{"compound": "a-Ga-Se-Si-As (26 at.% Se, 25 at.% Si and 21 at.% As, balance Ga)", "method": "ML-r²SCAN+rVV10", "remark": "a learned potential made the glass", "E [GPa]": 59}
{"compound": "amorphous silicon calcium germanium oxide (Si0.78Ca0.15Ge0.07O1.85)", "method": "ML-r²SCAN+rVV10", "remark": "a learned potential made the glass", "E [GPa]": 64}
{"compound": "a-Ga-Sb-Zr-Se (28 at.% Sb, 18 at.% Zr and 17 at.% Se, balance Ga)", "method": "ML-r²SCAN+rVV10", "remark": "a learned potential made the glass", "E [GPa]": 58}
{"compound": "a-CaSiBiON (21.2 at.% Ca, 12.6 at.% Si, 11.3 at.% Bi, 37.9 at.% O and 17 at.% N)", "method": "ML-r²SCAN+rVV10", "remark": "a learned potential made the glass", "E [GPa]": 71}
{"compound": "amorphous silicon hafnium phosphorus oxide (Hf/(Si+Hf+P) = 0.16, P/(Si+Hf+P) = 0.09)", "method": "ML-r²SCAN+rVV10", "remark": "a learned potential made the glass", "E [GPa]": 67}
{"compound": "a-Ti-Zr-Si-O (cation ratio Ti:Zr:Si = 55:25:20)", "method": "ML-r²SCAN+rVV10", "remark": "a learned potential made the glass", "E [GPa]": 110}
{"compound": "a-ITZO (Zn:Sn:In = 73:23:4)", "method": "ML-r²SCAN+rVV10", "remark": "a learned potential made the glass", "E [GPa]": 105}
{"compound": "amorphous silicon boron titanium oxide (B/(Si+B+Ti) = 0.29, Ti/(Si+B+Ti) = 0.1)", "method": "ML-r²SCAN+rVV10", "remark": "a learned potential made the glass", "E [GPa]": 49.1}